Estimated by a model fitted to DFT

{"compound": "Rh(110) (Fm-3m)/CoGe(100) (C2/m) interface", "method": "ML-r²SCAN+rVV10", "work of separation W_sep [J m⁻²]": 4.7}
{"compound": "VTc(110) (Pm-3m)/ZnTe(111)B (F-43m) interface", "method": "ML-r²SCAN+rVV10", "remark": "this method failed a lab check: work of separation", "work of separation W_sep [J m⁻²]": 1.9}
{"compound": "Na2HgO2(110) (I4/mmm)/CaCd2Sb2(0001) (P-3m1) interface", "method": "ML-r²SCAN+rVV10", "work of separation W_sep [J m⁻²]": 0.6}
{"compound": "P42/mnm IrO2(100) on Pm-3m Ti3AlN(100)", "method": "ML-r²SCAN+rVV10", "work of separation W_sep [J m⁻²]": 4.7}
{"compound": "Ta-ended tungsten carbide-structured TaN(10−11)/TiN(001) interface", "method": "ML-r²SCAN+rVV10", "remark": "this method has passed no lab check, and failed one on pairs that react", "work of separation W_sep [J m⁻²]": 2.7}
{"compound": "Pm-3m ScAl3(110) on P63/mmc Os(0001)", "method": "ML-r²SCAN+rVV10", "work of separation W_sep [J m⁻²]": 3.9}
{"compound": "AlB2(10-11) (P6/mmm)/Ni3Si(111) (Pm-3m) interface", "method": "ML-r²SCAN+rVV10", "work of separation W_sep [J m⁻²]": 3.6}
{"compound": "Ca-ended CaTiO3(010)/Co(0001) interface", "method": "ML-r²SCAN+rVV10", "remark": "this method failed a lab check: a work of adhesion's change between two substrates", "work of separation W_sep [J m⁻²]": 1.2}
{"compound": "LaOF(001) (P4/nmm)/SrO2(001) (I4/mmm) interface", "method": "ML-r²SCAN+rVV10", "work of separation W_sep [J m⁻²]": 0.8}
{"compound": "InOF(011) (Fddd)/Ba2ZnAs2(010) (Ibam) interface", "method": "ML-r²SCAN+rVV10", "work of separation W_sep [J m⁻²]": 1.4}
{"compound": "TiSe2(0001) (P-3m1)/TiSi2(001) (Fddd) interface", "method": "ML-r²SCAN+rVV10", "work of separation W_sep [J m⁻²]": 1}
{"compound": "Ga(001) (Cmce)/InAs(111)A (F-43m) interface", "method": "ML-r²SCAN+rVV10", "remark": "this method failed a lab check: work of separation", "work of separation W_sep [J m⁻²]": 1.3}